Formula  Symmetry  Theory  R at λ = 633 nm [%]
rhombohedral ScHf3TaC5  R-3m  ML-r²SCAN  46.2
trigonal LaPdPtSc  P-3m1  ML-r²SCAN  48.5
orthorhombic NiCuSb  Amm2  ML-r²SCAN  57.2
tetragonal Nb7Ge  P4/mmm  ML-r²SCAN  63.6
cubic CaLa11Si9Ni8Ir6  F-43m  ML-r²SCAN  50.3
BaAlPt2Ga4  Amm2  ML-r²SCAN  58.6
tetragonal V5Ru4Pt  P4/mmm  ML-r²SCAN  61.6
monoclinic Mo2Rh2Pt5  C2/m  ML-r²SCAN  70.6
tetragonal ScPdAl2  P4/mmm  ML-r²SCAN  55.2
orthorhombic Y2Ir2Zn  Immm  ML-r²SCAN  47.2
Mg2Al6ZnAu2  Immm  ML-r²SCAN  61.1
monoclinic Ba8Ga4Si7W9  Pm  ML-r²SCAN  44.6
orthorhombic Y2PdPtSi4  Amm2  ML-r²SCAN  50.4
Ca5Mg4In2P4Pd4  Immm  ML-r²SCAN  41.0
cubic In7Sb  Fm-3m  ML-r²SCAN  84.9
orthorhombic Ca2Mg4InCu  Imm2  ML-r²SCAN  72.2
orthorhombic NiRu2In3  Cmmm  ML-r²SCAN  51.2
tetragonal In2Si24Ag3Pd4  P4/mmm  ML-r²SCAN  50.9
monoclinic Zr5NbMn4  C2/m  ML-r²SCAN  57.9
hexagonal Fe5Ni9Sb4As  P-6m2  ML-r²SCAN  54.6
tetragonal Au5O3  P4/mmm  ML-r²SCAN  31.6
cubic La11CuNi2Pb4  Fm-3m  ML-r²SCAN  50.5
tetragonal Y5Pd4Ir  P4/mmm  ML-r²SCAN  57.4
monoclinic Ti2V3N4  C2/m  ML-r²SCAN  58.7
trigonal Sc3AgSeN  P-3m1  ML-r²SCAN  44.6
rhombohedral Ge4IrRh2  R-3m  ML-r²SCAN  51.0
HfNbIr6  P4/mmm  ML-r²SCAN  53.2
orthorhombic Ni4ZnAs  Pmc21  ML-r²SCAN  58.3
NbIr2La  Amm2  ML-r²SCAN  54.8
orthorhombic CaCu2Zn10  Fmmm  ML-r²SCAN  73.3
AlCoPdAg  F-43m  ML-r²SCAN  64.3
tetragonal Ta4WNi  I422  ML-r²SCAN  59.8